Surrogate-model predictions

{"compound": "sinoite (disilicon dinitride oxide)", "system": "Ba_Si-Vac_O complex", "method": "ML-hybrid DFT (HSE06)", "pair binding energy for Fermi level in the middle of the gap (positive means attraction) [eV]": 2.56}
{"compound": "monoclinic ZrO2", "space_group": "P21/c", "system": "Lu on Zr's site next to interstitial Ni", "method": "estimated hybrid DFT (HSE06)", "pair binding energy for (Lu_Zr–Niᵢ) (q = +1) from Lu_Zr (q = -1) + Niᵢ (q = +2) (positive means attraction) [eV]": 0.6}
{"compound": "molybdenite (molybdenum(IV) sulfide)", "space_group": "#194", "system": "Nb_Mo-Nb_Mo complex", "method": "estimated hybrid DFT (HSE06)", "pair binding energy for (Nb_Mo–Nb_Mo) (q = -2) from Nb_Mo (q = -1) + Nb_Mo (q = -1) (positive means attraction) [eV]": -0.53}
{"compound": "CuAu-I ordered InGaAs₂", "system": "Cl_As-S_As complex, ordered alloy", "method": "ML-predicted hybrid DFT (HSE06)", "pair binding energy for (Cl_As–S_As) (q = +1) from Cl_As (q = 0) + S_As (q = +1) (positive means attraction) [eV]": 0.26}
{"compound": "2H-aluminium nitride", "system": "Li_Al-Nᵢ complex", "method": "ML-hybrid DFT (HSE06)", "pair binding energy for (Li_Al–Nᵢ) (q = -1) from Li_Al (q = -2) + Nᵢ (q = +1) (positive means attraction) [eV]": 2.4}
{"compound": "corundum (aluminium oxide)", "system": "La_Al-Cuᵢ complex", "method": "ML-hybrid DFT (HSE06)", "pair binding energy for Fermi level at the valence band maximum (positive means attraction) [eV]": -0.64}
{"compound": "diamond-cubic Ge", "space_group": "Fd-3m", "system": "Zn on Ge's site next to a vacancy of Ge", "method": "ML-predicted hybrid DFT (HSE06)", "pair binding energy for (Zn_Ge–Vac_Ge) (q = -2) from Zn_Ge (q = -2) + Vac_Ge (q = 0) (positive means attraction) [eV]": 0.99}
{"compound": "m-hafnium dioxide", "system": "Hf_O-Feᵢ complex", "method": "ML-hybrid DFT (HSE06)", "pair binding energy for (Hf_O–Feᵢ) (q = +5) from Hf_O (q = +4) + Feᵢ (q = +1) (positive means attraction) [eV]": -0.13}